Estimated by a model fitted to DFT

Within ML-estimated r2SCAN+rVV10, an yttrium fluoride (010) [Pnma]/PdP2O6(010) [Pmna] junction is found to have a work of separation (WoS) of 0.3 J m-2.